Estimated by a model fitted to DFT

Within ML-predicted HSE06, the Ni(i)-N(O) complex in α-aluminium oxide is found to have a pair binding energy for (N(O)-Ni(i))^+2 from N(O)^0 + Ni(i)^+2 (energy released on pairing) of 1.08 eV. The O(i)-La(Hf) complex in monoclinic hafnium dioxide (P21/c) was studied in surrogate HSE06, where its pair binding energy for EF at the CBM (energy released on pairing) equals 0.17 eV. Within surrogate HSE06, the V(Si)-Ga(C) complex in 4H-carborundum (P63mc) (remark: shallow levels aren't counted) is found to have an acceptor ionization energy (-1/0) of 1.28 eV.